Estimated by a model fitted to DFT

cubic Ir(111) deposited on hexagonal Zn(10-10) was studied in ML-r2SCAN+rVV10, where its work of separation per unit area equals 4.1 J m-2.

Within ML-r2SCAN+rVV10, tetragonal TiAl3(112) deposited on cubic Sc4C3(110) (remark: this method failed a lab check: work of separation) is found to have a work of separation per unit area of 1.9 J m-2.

Within ML-r2SCAN+rVV10, bcc W(100) deposited on hexagonal Ti(0001) is found to have a work of separation per unit area of 5.6 J m-2.

cubic TiW(110) [bcc (110)] deposited on C15 ZrW2(110) was studied in ML-r2SCAN+rVV10, where its work of separation per unit area equals 4.8 J m-2.

cubic YZn(100) deposited on rhombohedral RbSmO2(10-11) was studied in ML-r2SCAN+rVV10 (remark: this method failed a lab check: work of separation), where its work of separation per unit area equals 1 J m-2.

tetragonal WSi2(110) deposited on orthorhombic Ta5B6(010) was studied in ML-r2SCAN+rVV10, where its work of separation per unit area equals 5 J m-2.

Within ML-r2SCAN+rVV10, trigonal Ta2C(01-11) deposited on cubic TiN(100) is found to have a work of separation per unit area of 2.7 J m-2.

Within ML-r2SCAN+rVV10, tetragonal CoGa3(001) deposited on rock-salt NdTe(100) is found to have a work of separation per unit area of 1.8 J m-2.